Estimates from a network trained on simulations for materials that may not exist

## Li8N2Te (I41md), fluorine dopant on a tellurium site
ML-HSE06 results
remark: further charges may be stable
transition level above valence band (0/-1): 2.40 eV

## Li2CdGeTe4 (I-42m), antimony dopant on a germanium site
ML-HSE06 results
remark: further charges may be stable
transition level above valence band (0/-1): 1.26 eV

## C13H12N2O2 (Cc), vacant oxygen site
ML-r2SCAN+rVV10 with HSE06 band edges results
remark: further charges may be stable
transition level above valence band (0/-1): 3.12 eV

## AgZnGaTe3 (Cm), Li on Zn's site
ML-HSE06 results
remark: further charges may be stable
transition level above valence band (0/-1): 0.04 eV

## Ca2Ge7O16 (P-4b2), aluminum dopant on a germanium site
ML-r2SCAN with HSE06 band edges results
remark: further charges may be stable
transition level above valence band (0/-1): 1.62 eV

## Cu3NbSe2S2 (Cmm2), cobalt dopant on a niobium site
ML-HSE06 results
remark: further charges may be stable
transition level above valence band (0/-1): 0.61 eV

## barium yttrium fluoride BaYF5 (C2/c), magnesium dopant on an yttrium site
ML-DD-RSH-CAM results
remark: further charges may be stable
transition level above valence band (0/-1): 4.00 eV

## zinc indium gallium oxide ZnInGaO4 (R3m), lithium dopant on a zinc site
ML-DD-RSH-CAM results
remark: further charges may be stable
transition level above valence band (0/-1): 1.86 eV

## zinc beryllium oxide Zn2BeO3 (Imm2), lithium dopant on a zinc site
ML-r2SCAN with HSE06 band edges results
remark: further charges may be stable
transition level above valence band (0/-1): 0.70 eV

## La9In5S21 (R3), S vacancy
ML-HSE06 results
remark: further charges may be stable
transition level above valence band (0/-1): 2.64 eV

## indium gallium aluminum sulfide InGa2AlS4 (P3m1), vacant aluminum site
ML-DD-RSH-CAM results
remark: further charges may be stable
transition level above valence band (0/-1): 0.56 eV

## silver indium gallium selenide Ag2InGaSe4 (I-4), arsenic dopant on a selenium site
ML-DD-RSH-CAM results
remark: further charges may be stable
transition level above valence band (0/-1): 0.92 eV

## Rb2Sb3 (Fmmm), Si on Sb's site
ML-r2SCAN with HSE06 band edges results
remark: further charges may be stable
transition level above valence band (0/-1): 0.39 eV

## SrSc2(SeO3)4 (P-1), chromium dopant on a scandium site
ML-r2SCAN with HSE06 band edges results
remark: further charges may be stable
transition level above valence band (0/-1): 4.17 eV

## MgZn3S4 (P-43m), Ni on Zn's site
ML-DD-RSH-CAM results
remark: further charges may be stable
transition level above valence band (0/-1): 3.32 eV

## La2O2Se (R-3m), oxygen on the selenium site
ML-HSE06 results
remark: further charges may be stable
transition level above valence band (0/-1): 3.17 eV

## InSiTe (R-3m), Sb on Te's site
ML-r2SCAN+rVV10 with HSE06 band edges results
remark: further charges may be stable
transition level above valence band (0/-1): 0.04 eV

## Zn2SeS (P3m1), gadolinium dopant on a zinc site
ML-HSE06 results
remark: further charges may be stable; 4f levels left out
transition level above valence band (0/-1): 2.84 eV

## barium mercury sulfide Ba3HgS4 (Pmn21), potassium dopant on a barium site
ML-r2SCAN with HSE06 band edges results
remark: further charges may be stable
transition level above valence band (0/-1): 0.55 eV

## Ba2Mg3F10 (C2/m), Ti on Mg's site
ML-r2SCAN with HSE06 band edges results
remark: further charges may be stable
transition level above valence band (0/-1): 8.36 eV

## Cu2TiO4 (P-1), interstitial Ti
ML-DD-RSH-CAM results
remark: further charges may be stable
transition level above valence band (0/-1): 3.52 eV

## Li2Mg2(SO4)3 (Pbcn), F on O's site
ML-r2SCAN with HSE06 band edges results
remark: further charges may be stable
transition level above valence band (0/-1): 3.77 eV

## sodium erbium sulfide NaErS2 (R-3m), calcium dopant on an erbium site
ML-r2SCAN with HSE06 band edges results
remark: further charges may be stable; 4f levels left out
transition level above valence band (0/-1): 0.36 eV

## calcium titanate-type MgAl2O4, lithium dopant on a magnesium site
ML-HSE06 results
remark: further charges may be stable
transition level above valence band (0/-1): 0.72 eV

## mercury phosphide HgP2 (P43212), carbon dopant on a phosphorus site
ML-r2SCAN with HSE06 band edges results
remark: further charges may be stable
transition level above valence band (0/-1): 0.33 eV

## Ba7Hf(BO3)6 (R-3), vacant oxygen site
ML-DD-RSH-CAM results
remark: further charges may be stable
transition level above valence band (0/-1): 7.10 eV

## Ga5Ag3Ge4Te9Se2 (Pbam), Ag vacancy
ML-r2SCAN+rVV10 with HSE06 band edges results
remark: further charges may be stable
transition level above valence band (0/-1): 0.02 eV

## barium aluminum antimonide Ba3Al2Sb4 (C2/c), aluminum self-interstitial
ML-r2SCAN with HSE06 band edges results
remark: further charges may be stable
transition level above valence band (0/-1): 1.05 eV

## Rb6Mo10O33 (P-1), N on O's site
ML-HSE06 results
remark: further charges may be stable
transition level above valence band (0/-1): 2.22 eV

## LiScNiPb (F-43m), Co on Sc's site
ML-r2SCAN with HSE06 band edges results
remark: further charges may be stable
transition level above valence band (0/-1): 0.05 eV

## Ag2HgSiTe2Se2 (C2), vacant tellurium site
ML-r2SCAN+rVV10 with HSE06 band edges results
remark: further charges may be stable
transition level above valence band (0/-1): 0.73 eV

## KLi2AlSi4O10F2 (C2), yttrium dopant on a fluorine site
ML-r2SCAN+rVV10 with HSE06 band edges results
remark: further charges may be stable
transition level above valence band (0/-1): 6.17 eV